Machine-learning estimates, not calculations

Calculations on the Co–Mn complex (Co_i–Mn_i) in θ-Al2O3 (C2/m, #12) with surrogate HSE06 yield a pair binding energy (positive if bound) for (Co_i–Mn_i)•••• formed from Co_i•• + Mn_i•• of -1.45 eV. Calculations on the C–Sb complex (C_Ge–Sb_Ge) in Ge with estimated HSE06 yield a pair binding energy (positive if bound) for (C_Ge–Sb_Ge)× formed from C_Ge× + Sb_Ge• + e⁻ of 0.06 eV. Calculations on the Be–N complex (Be_Ga–N_i) in monoclinic Ga2O3 with ML-HSE06 yield a pair binding energy (positive if bound) for neutral pair from neutral constituents of 2.38 eV. With ML-estimated HSE06, we obtain for the Ga–La complex (Ga_Hf–La_Hf) in ordered Hf0.5Zr0.5O2 (Pc, #7) (compositionally ordered alloy) a pair binding energy (positive if bound) for (Ga_Hf–La_Hf)•• formed from Ga_Hf• + La_Hf• of 1.06 eV. Calculations on the C–I complex (C_Ga–I_N) in GaN with estimated HSE06 yield a pair binding energy (positive if bound) for neutral pair from neutral constituents of 2.33 eV. Calculations on the As–Ga complex (As_Ge–Ga_Ge) in rutile GeO2 with ML-HSE06 yield a pair binding energy (positive if bound) for (As_Ge–Ga_Ge)× formed from As_Ge• + Ga_Ge′ of 0.46 eV. With estimated HSE06, we obtain for the Na–S complex (Na_Mg–S_O) in MgO a pair binding energy (positive if bound) for neutral pair from neutral constituents of 1.09 eV. Calculations on the Nb–Mn complex (Nb_W–Mn_i) in 2H-WSe2 with ML-HSE06 yield a pair binding energy (positive if bound) for neutral pair from neutral constituents of 1.84 eV. With surrogate HSE06, we obtain for the S–Na complex (S_Si–Na_i) in Si a pair binding energy (positive if bound) for neutral pair from neutral constituents of 0.78 eV. Calculations on the N–Y complex (N_F–Y_Ca) in fluorite CaF2 with surrogate HSE06 yield a pair binding energy (positive if bound) for Fermi level in the middle of the gap of 1.21 eV. With surrogate HSE06, we obtain for the B–Se complex (B_Mo–Se_S) in molybdenite (MoS2) (P63/mmc, #194) a pair binding energy (positive if bound) for (B_Mo–Se_S)′ formed from B_Mo′ + Se_S× of 0.16 eV. Calculations on the F–Na complex (F_O–Na_La) in rhombohedral LaAlO3 (R-3c, #167) with estimated HSE06 yield a pair binding energy (positive if bound) for (F_O–Na_La)• formed from F_O• + Na_La× of 0.3 eV. With ML-predicted HSE06, we obtain for the As–vacancy complex (As_Ga–V_Ga) in GaAs a pair binding energy (positive if bound) for (As_Ga–V_Ga)× formed from As_Ga•• + V_Ga′′ of 1.36 eV. Calculations on Cd on In's site next to F on O's site in bixbyite In2O3 (Ia-3) with ML-predicted HSE06 yield a pair binding energy (positive if bound) for (Cd_In–F_O)× formed from Cd_In′ + F_O• of 0.7 eV. Calculations on the Si–Y complex (Si_O–Y_Zr) in monoclinic ZrO2 with estimated HSE06 yield a pair binding energy (positive if bound) for Fermi level at the conduction band minimum of -0.49 eV. Calculations on the B–Ta complex (B_Be–Ta_Be) in alpha-BeO with ML-estimated HSE06 yield a pair binding energy (positive if bound) for (B_Be–Ta_Be)••• formed from B_Be• + Ta_Be•• of -1.05 eV. Calculations on the C–K complex (C_O–K_i) in monoclinic HfO2 with ML-predicted HSE06 yield a pair binding energy (positive if bound) for Fermi level in the middle of the gap of 0.39 eV. Calculations on C on Si's site next to Ga on C's site in 4H-SiC (P63mc) with estimated HSE06 yield a pair binding energy (positive if bound) for Fermi level in the middle of the gap of 1.47 eV. With estimated HSE06, we obtain for the Be–Ga complex (Be_B–Ga_B) in cubic BN a pair binding energy (positive if bound) for Fermi level at the conduction band minimum of -0.18 eV. Calculations on a complex of interstitial K and interstitial vanadium in alpha-SnO (P4/nmm, #129) with surrogate HSE06 yield a pair binding energy (positive if bound) for Fermi level at the conduction band minimum of -0.01 eV. Calculations on interstitial N next to interstitial vanadium (V, which isn't a vacancy) in wurtzite AlN (P63mc) with ML-HSE06 yield a pair binding energy (positive if bound) for (N_i–vanadium_i)•• formed from N_i× + vanadium_i•• of 2.5 eV. With surrogate HSE06, we obtain for the O–Fe complex (O_C–Fe_i) in diamond (C) a pair binding energy (positive if bound) for (O_C–Fe_i)•• formed from O_C• + Fe_i• of 1.37 eV. Calculations on the Al–N complex (Al_Ga–N_i) in GaP with ML-HSE06 yield a pair binding energy (positive if bound) for (Al_Ga–N_i)′ formed from Al_Ga× + N_i′ of 0.39 eV. With ML-HSE06, we obtain for the Li–Ni complex (Li_i–Ni_i) in ZnO a pair binding energy (positive if bound) for (Li_i–Ni_i)• formed from Li_i• + Ni_i× of 0.13 eV.